{"formula": "AgMg(110) deposited on zircon-type ZrSiO4(101)", "xc": "ML-r2SCAN+rVV10 with HSE06 band edges", "Schottky barrier to the conduction band [eV]": 1.87}
{"formula": "Sc(0001) deposited on zircon-type ZrSiO4(100)", "xc": "ML-r2SCAN+rVV10 with HSE06 band edges", "Schottky barrier to the conduction band [eV]": 1.35}
{"formula": "Rh(111) deposited on ZrO2(001) (baddeleyite type)", "xc": "ML-r2SCAN+rVV10 with HSE06 band edges", "Schottky barrier to the conduction band [eV]": 1.75}
{"formula": "Ce(111) deposited on Sr-ended orthorhombic perovskite-type SrSnO3(010)", "xc": "ML-r2SCAN+rVV10 with HSE06 band edges", "Schottky barrier to the conduction band [eV]": -0.20}
{"formula": "CuAu(101) deposited on wurtzite-type GaN(10−10)", "xc": "ML-r2SCAN+rVV10 with HSE06 band edges", "Schottky barrier to the conduction band [eV]": 1.58}
{"formula": "Pt(111) deposited on wolframite-type ZnWO4(010)", "xc": "ML-r2SCAN+rVV10 with HSE06 band edges", "Schottky barrier to the conduction band [eV]": 1.29}
{"formula": "CuZn(110) deposited on ZrO2-ended cubic perovskite-type BaZrO3(001)", "xc": "ML-r2SCAN+rVV10 with HSE06 band edges", "Schottky barrier to the conduction band [eV]": 1.75}
{"formula": "Rh(111) deposited on antifluorite-type Na2O(111)", "xc": "ML-r2SCAN+rVV10 with HSE06 band edges", "Schottky barrier to the conduction band [eV]": 2.58}